Estimates from a network trained on simulations for known or invented materials (not first-principles results).

ML-r2SCAN+rVV10 predicts that triclinic C12H4O2S5 (space group P-1, triclinic) has a hole mass of 4.5 m_e.